Estimates from a network trained on simulations for real and hypothetical materials (not first-principles results):

Within ML-HSE06, LiAgBeSiS4 (P-1, No. 2) is found to have a predicted band-gap energy of 3.93 eV.
Antisite Mg on the K sublattice (Mg_K) in KMgSb (P4/nmm, No. 129) was studied in ML-r2SCAN+rVV10 with HSE06 band edges (remark: further charges may be stable), where its charge-state transition level (0/+) referenced to the VBM equals 1.35 eV.
Y6Se2Ag (Pbam) was studied in ML-r²SCAN, where its shear modulus G equals 32.2 GPa.
La3Ag6Bi3Se4S2O6 (P4mm, No. 99) was studied in ML-r2SCAN, without spin-orbit coupling, over all directions, where its me* equals 0.240 mₑ.